Approximate values from a learned model for possibly hypothetical materials

Formula	Space group	Case	Functional	Remark	Result
Cd5 Cu1 O6	I4̄, #82	T/K = 300	ML-DFT (r2SCAN)	-	lattice thermal conductivity without isotope scattering 4 W/(m K)
MnNiLa2	Pmc21	-	ML-DFT (r2SCAN)	-	plasma energy 1.9 eV
Ta₂₁.₉In₉.₄O₆₈.₈ glass	-	-	ML-r2SCAN+rVV10	a learned potential made the glass	E-modulus 96 GPa
Ge1 Zn3	I4/mmm, #139	-	ML-DFT (r2SCAN)	-	room-temperature resistivity 11 μΩ cm
Au2 Cu1 In1 O6	Pmmn, #59	-	ML-r2SCAN+U	-	me* 2.2 m0
Cu2 Ga4 Rh1 Sr1(0001) surface	R3̄m, #166	-	ML-RPBE	-	O adsorption energy (RPBE) -1.1 eV
Ga₂S₃(010) (Cc)/BaSnO₃(100) (Pm3̄m) heterostructure	-	-	ML-r2SCAN+rVV10 with HSE06 band edges	-	ΔEv (Ga₂S₃ relative to BaSnO₃) 1.4 eV
Ge1 In1 Pd2 Sr1(131) surface	Cmcm, #63	-	ML-DFT (r2SCAN)	-	F adsorption energy (r2SCAN) -1.8 eV
Au₂Ga on a ZnS(001) substrate	-	-	ML-DFT (r2SCAN)	-	interfacial energy 0.5 J/m²
K1 O6 Ti2 Y1(120) surface	Pmn2₁, #31	-	ML-DFT (r2SCAN)	-	surface energy 1.1 J/m²
La₂₃.₉Hf₁₀.₆Bi₃.₄O₆₂.₁ glass	-	-	ML-r2SCAN+rVV10	a learned potential made the glass	energy of formation ΔEf -3.5 eV atom⁻¹
KTa₀.₅Sb₀.₅O₃/LaScO₃ heterojunction, strained to LaGaO₃ (001)	-	-	an ML model of a dielectric-dependent hybrid + spin-orbit coupling	this method failed a lab check	ΔEc (LaScO₃ relative to KTa₀.₅Sb₀.₅O₃) 1.4 eV
Si₁₇.₁Al₁₃Y₇.₁O₅₉.₇N₃.₁ glass	-	-	ML-DFT (r2SCAN)	a learned potential made the glass	estimated Eg including tail states 4.1 eV
P63/mmc MoSe2(0001) on Fm-3m RbF(100), fit 2	-	-	ML-r2SCAN+rVV10	this method failed a lab check	interface separation energy 0.2 J/m²
La2PN	I-42d	-	ML-r2SCAN+rVV10	-	modulus of rigidity (G) 24 GPa
Ag(100) (Fm3̄m) deposited on PbSe(100) (Fm3̄m)	-	-	ML-r2SCAN+rVV10	this method failed a lab check	interface separation energy 1.0 J/m²